Formula, Symmetry, Case, Functional, Remark, Result
CuGaV4O8, I-4, -, ML-r2SCAN+U, -, electron effective mass m* 7.1 m₀
Zn0.3125Cd0.6875Te/Hg0.5Cd0.5Te on MgTe(001), -, -, ML-HSE06+SOC, this method failed a lab check, valence band step from Hg0.5Cd0.5Te to Zn0.3125Cd0.6875Te -0.27 eV
a-W9.5Ta8.1Zr6.3Si4.9O71.2, -, -, ML-r2SCAN with HSE06's shift, a learned potential made the glass; this method failed a lab check, predicted optical gap E_opt from Tauc extrapolation 4.31 eV
"a-Si–Y–Ti–O–N (19.3 at.% Si, 13.8 at.% Y, 6.3 at.% Ti, 38.2 at.% O and 22.4 at.% N)", -, -, ML-r²SCAN, a learned potential made the glass, form. energy -2.54 eV per atom
crystalline MoVN2–amorphous HfO2 interface, -, -, ML-r²SCAN, a learned potential made the glass, ideal work of separation with unrelaxed surfaces 1.96 J/m2
TiTaNi4, "C2/m, no. 12", -, ML-r²SCAN, -, shear modulus G 72 GPa
ScFeP(1 0 0) slab, "P21/c, no. 14", -, ML-r²SCAN, -, surface formation energy 1.64 J/m2
Ba3Ni2O5, P2221, "(011) surface, from the bulk band edges", ML-r2SCAN+U, -, ionization potential 3.40 eV
cation-ordered orthorhombic ZnTiN2, -, substitutional Al on the Zn site, ML-r2SCAN with HSE06 band edges, further charges may be stable, transition level ε(+/0) measured from the VBM 3.22 eV
a-Si29.7Hf3.7O66.7, -, -, ML-r²SCAN, a learned potential made the glass, static relative permittivity εr 4.54
cubic PrN(100)/tetragonal Cu2CdSnTe4(001), -, -, ML-r2SCAN+rVV10, this method failed a lab check, ideal work of separation (W_sep) 0.92 J/m2
RbCuAlF6, Pnma, "(101) surface, from the bulk band edges", ML-r²SCAN, -, ionization potential 6.33 eV
Cr23O6(1 1 1) slab, "Fm-3m, no. 225", -, ML-RPBE, -, C adsorption energy (RPBE) 0.73 eV
PbBe2Si2O7, "Pmn21, no. 31", "neutral O vacancy, O-rich", ML-r²SCAN, -, formation energy E_f 5.99 eV
LaGd(PO4)2, "I-4m2, no. 119", at 300 kelvin, ML-r²SCAN, -, lattice contribution to thermal conductivity in the isotopically pure limit 7.2 W/m·K
tetragonal AgAlTe2(101)/monoclinic Al2O3(100), -, -, ML-r2SCAN+rVV10, this method failed a lab check, ideal work of separation (W_sep) 0.27 J/m2